Q: What does ML-r2SCAN+U give for Cs2CoF4 [I4/mmm]?
A: The magnetization M is 0.000 Bohr magnetons per atom.